Estimates, from a fitted model

For each compound: ML-estimated melting temperature T_m [K]; ML-estimated volume per atom [Å³]; ML-estimated bulk modulus B [GPa]; ML-estimated formation enthalpy [eV atom⁻¹]
CrSeBr is 1100 23 19.3 -0.86
Gd<sub>2.9</sub>Nd<sub>0.1</sub>Ga<sub>5</sub>O<sub>12</sub> (gadolinium neodymium gallium oxide) is 2000 11.9 172 -2.88
Cs3PrF6 is 1200 24 27.2 -3.47
K0.4Rb0.6Cl is 920 34 17.1 -2.25
Al-Gd compound AlGd is 1500 24 60 -0.48
Na3DyBr6 is 860 31 16.2 -1.97
SbF5 is 370 15.1 14.2 -2.26
Cd-Rh compound Cd<sub>2</sub>Rh is 1100 19.6 92 -0.20
cubic Ca<sub>0.85</sub>Sr<sub>0.15</sub>F<sub>2</sub> (calcium strontium fluoride) (Fm-3m, cubic) is 1500 14.0 80 -4.24
Mg-Cu-Rh compound MgCu<sub>4</sub>Rh is 1200 13.1 136 -0.14
Cs<sub>3</sub>Mn<sub>2</sub>NiBr<sub>9</sub> (cesium manganese nickel bromide) is 890 32 17.0 -1.52
Ge<sub>3</sub>H<sub>2</sub>O<sub>7</sub> is 1000 9.9 87 -1.73
Yb-Co-Zr compound Yb<sub>26</sub>Co<sub>8</sub>Zr<sub>9</sub> is 890 27 39.8 -0.15
MgRuBr<sub>5</sub> (magnesium ruthenium bromide) is 640 28 14.5 -0.93
Gd<sub>2</sub>Zn<sub>3</sub>Cl<sub>12</sub> (gadolinium zinc chloride) is 740 25 26.0 -1.98
GaCr2 is 1500 12.8 156 -0.06